LiSc₇Zn₈ [Pm-3m] | ML-DFT-r2SCAN | elastic anisotropy index Aᵁ: 1.63
LaMgGe₂ [I4₁/amd] | ML-DFT-r2SCAN | elastic anisotropy index Aᵁ: 0.112
LaTaScGe₂ [I-4m2] | ML-DFT-r2SCAN | elastic anisotropy index Aᵁ: 0.41
Pt₆H₂₀CoN₂O₁₂ [P-1] | ML-r2SCAN+U+rVV10 | elastic anisotropy index Aᵁ: 1.56
Ta₂Nb₁₂Ag₅Sn₂Se₃ [Cm] | ML-DFT-r2SCAN | elastic anisotropy index Aᵁ: 1.02
ZnPt₃ [Pm-3m] | ML-DFT-r2SCAN | elastic anisotropy index Aᵁ: 0.49
IrGa₅Si [P4/mmm] | ML-DFT-r2SCAN | elastic anisotropy index Aᵁ: 1.71
SrZn₆Ga₂ [P4/mmm] | ML-DFT-r2SCAN | elastic anisotropy index Aᵁ: 1.15